Estimated by a model fitted to DFT

ML-estimated HSE run on 4H-CSi, C-site P paired with the Na interstitial finished: E_b (energy released on pairing) for neutral pair from neutral constituents = 0.05 eV
surrogate HSE run on cubic AsB [F-43m, no. 216], As-on-B antisite paired with B-site Ca finished: E_b (energy released on pairing) for neutral pair from neutral constituents = 1.32 eV
surrogate HSE run on zinc-blende InP [F-43m], Ta on In's site next to interstitial Na finished: E_b (energy released on pairing) for neutral pair from neutral constituents = 0.16 eV
ML-predicted HSE run on zinc-blende GeSi [F-43m, no. 216], Si-site C paired with Ge-site Cu, long-range-ordered alloy finished: E_b (energy released on pairing) for (C_Si-Cu_Ge)^{0} from C_Si^{0} + Cu_Ge^{0} = 0.35 eV
ML-HSE run on beta-Ga2O3 [C2/m], Zn on Ga's site next to interstitial O finished: E_b (energy released on pairing) for neutral pair from neutral constituents = 1.29 eV
surrogate HSE run on CaF2 [Fm-3m], Si on F's site next to Te on F's site finished: E_b (energy released on pairing) for neutral pair from neutral constituents = 3.88 eV
estimated HSE run on diamond (C), Ag substitutional paired with a Mg substitutional finished: E_b (energy released on pairing) for (Ag_C-Mg_C)^{-} from Ag_C^{-} + Mg_C^{0} = 7.92 eV
surrogate HSE run on β-N4Si3, N-site C paired with Si-site Sc finished: E_b (energy released on pairing) for E_F at midgap = -1.13 eV